# Estimates from a network trained on simulations for possibly hypothetical materials (not simulated directly)

Formula; Space group; System; Theory; Remark; Result
Fe1 Mo1 O5; P4/n; -; ML-r²SCAN+U+rVV10; without LO-TO splitting; maximum zone-center phonon frequency (no LO-TO splitting) 976 cm⁻¹
Co15 Cr1 Fe3 Mo1 Si4; C2/m; -; ML-r2SCAN; -; estimated E_gap 0.0 eV
Ag6 Al3 Ir2 Rh3 Zr4; Pmm2; -; ML-r2SCAN; -; shear modulus 51 GPa
Cu(001) on top of Ta-terminated Ta2AlC(0001); -; -; ML-r²SCAN+rVV10; this method failed a lab check; interfacial work of separation 4.5 J/m2
In0.25Ga0.75As/In0.25Al0.75As heterojunction grown on Ge(110); -; -; ML-HSE06+SOC; this method failed a lab check; band offset CBM(In0.25Al0.75As) − CBM(In0.25Ga0.75As) 0.3 eV
C6 Mo1 Ta1 Tc3 Th3; P4/mmm; -; ML-PBEsol; -; electron-phonon resistivity at 300 K 34 uOhm cm
tetragonal MoSi2(001)/monoclinic Bi2Se3O10(11-1) interface; -; -; ML-r²SCAN+rVV10 with HSE06 band edges; this method failed a lab check; φBn 1.2 eV
hafnium aluminum zirconium oxide glass (Hf0.4Al0.34Zr0.26O1.83); -; -; ML-r²SCAN with HSE06's shift; "a learned potential made the glass; this method failed a lab check"; estimated Tauc gap 5.4 eV
Hf3Be on top of a-HfO2; -; -; ML-r2SCAN; "a learned potential made the glass; this method failed a lab check"; effective work function (EWF) 3.5 eV
PtSe2; R-3m; (0001) surface; ML-r2SCAN; -; valence band maximum below the vacuum level 5.5 eV
Al4 P5 Sc1; Cmc2_1; (010) facet; an ML model of the study of adsorption in HSE06+D4 (starting from r²SCAN's structures); -; HSE06-D4 Ead of O 0.1 eV
As2 Ba3 In1 Na1 O5 Sc2; I-4m2; (116) facet; ML-r2SCAN; -; valence band maximum below the vacuum level 3.0 eV
Zn(0001) on top of diamond-structured C(110); -; -; ML-r²SCAN+rVV10 with HSE06 band edges; -; φBn 4.0 eV
Ca1 F4 O1 Se1; Pbcm; (001) facet, from the bulk band edges; ML-r²SCAN+U; -; valence band maximum below the vacuum level 7.9 eV
SiPoF8; I-4; -; ML-r²SCAN+rVV10; -; ΔHf -2.9 eV atom⁻¹
Mg1 Se1; P3_221; -; ML-r²SCAN and r²SCAN+rVV10; -; electronic part of the relative permittivity (εel) 4.7
C2 O6 Pu1 Tl1; C2/c; -; ML-r2SCAN; -; me* 20 m_0
Se-Ge-Te glass (36 at.% Ge and 22 at.% Te, balance Se); -; -; ML-r²SCAN with HSE06's shift; "a learned potential made the glass; this method failed a lab check"; estimated Tauc gap 0.9 eV
Cu2CdGeSe4; I-4; temperature: 300; ML-r2SCAN; -; r2SCAN-BTE orientationally averaged lattice thermal conductivity at room temperature in the isotopically pure limit 4 W m-1 K-1
Ag; -; isolated Si solute atom; ML-r2SCAN; -; solution energy relative to the elemental solute 0.9 eV
Ba2 Se4 Si1; P2_1/m; Al_Si; ML-r²SCAN+rVV10 with HSE06 band edges; further charges may be stable; (0/-) CTL above the VBM 0.8 eV
Br4 In1 K1 Mn1; R-3; -; ML-r²SCAN+U+rVV10; -; estimated E_gap 3.3 eV
Br3 Cl4 Nb3 S1; P3m1; -; ML-r2SCAN; -; clamped-ion permittivity ε∞ computed with the r2SCAN functional 5.9
MgBi12Sn2MoO24; P-1; -; ML-r2SCAN; -; K0 46 GPa